Machine-learning estimates, not calculations

cubic LaN (100) with a tetragonal Ba2ZrO4 (001) overlayer was studied in ML-predicted r²SCAN+rVV10, where its W_sep equals 0.55 J/m^2.

Within ML-predicted r²SCAN+rVV10, I4/mcm Ta5Si3(110) on P3121 AlAsO4(10-12) (remark: this method failed a lab check: work of separation) is found to have a W_sep of 3.95 J/m^2.